* non-crystalline Hf0.85Nb0.15O1.92N0.1: ML-r2SCAN+rVV10 (remark: a learned potential made the glass) density 8.80 g/cm³
* amorphous Fe53Zr47 oxide: ML-r2SCAN+rVV10 (remark: a learned potential made the glass) density 5.39 g/cm³